According to ML-r2SCAN+rVV10, amorphous 34.1B₂O₃·30.4SiO₂·24.6TiO₂·10.9Al₂O₃ (remark: a learned potential made the glass) has a Young's modulus of 52 GPa. According to ML-r2SCAN+rVV10, amorphous Ga40Ge33Si27 (remark: a learned potential made the glass) has a Young's modulus of 92 GPa. At the ML-DFT-r2SCAN level, amorphous Ti₃₂Zr₃₀Nb₁₂Si₂₆ (remark: a learned potential made the glass; the modulus is about 15% above a fully relaxed glass's) shows a Young's modulus of 127 GPa. According to ML-r2SCAN+rVV10, amorphous Ge₆₀Se₄₀ (remark: a learned potential made the glass) has a Young's modulus of 42 GPa.